A fitted model's guesses for real and hypothetical materials:

[ML-r2SCAN+rVV10] amorphous Ge9Te84Se7 (at.%) (remark: a learned potential made the glass): mass density (ρ) = 5.5 g/cm3
[ML-r2SCAN+rVV10] amorphous W52Hf34S14 (at.%) (remark: a learned potential made the glass): mass density (ρ) = 15.0 g/cm3
[ML-r2SCAN+rVV10] amorphous Si0.93Al0.07O1.528N0.291 (remark: a learned potential made the glass): mass density (ρ) = 2.4 g/cm3
[ML-r2SCAN+rVV10] amorphous Ni82Ca18 oxynitride with 17% N (remark: a learned potential made the glass): mass density (ρ) = 5.1 g/cm3
[ML-r2SCAN+rVV10] amorphous (La2O3)0.739(SiO2)0.261 (remark: a learned potential made the glass): mass density (ρ) = 5.9 g/cm3
[ML-DFT (r2SCAN)] amorphous Zr88B12 (remark: a learned potential made the glass): mass density (ρ) = 6.4 g/cm3
[ML-r2SCAN+rVV10] amorphous Ge9Sb14Se77 (at.%) (remark: a learned potential made the glass): mass density (ρ) = 4.6 g/cm3
[ML-r2SCAN+rVV10] amorphous (ZrO2)0.411(HfO2)0.368(Al2O3)0.081(TiO2)0.141 (remark: a learned potential made the glass): mass density (ρ) = 6.5 g/cm3
[ML-r2SCAN+rVV10] amorphous Hf0.92Y0.08O0.784N0.784 (remark: a learned potential made the glass): mass density (ρ) = 9.7 g/cm3
[ML-r2SCAN+rVV10] amorphous BiO1.072N0.285 (remark: a learned potential made the glass): mass density (ρ) = 8.1 g/cm3
[ML-r2SCAN+rVV10] amorphous Hf0.54Zr0.38Si0.08O0.858N0.761 (remark: a learned potential made the glass): mass density (ρ) = 7.9 g/cm3
[ML-DFT (r2SCAN)] amorphous W85B8Si7 (remark: a learned potential made the glass): mass density (ρ) = 16.6 g/cm3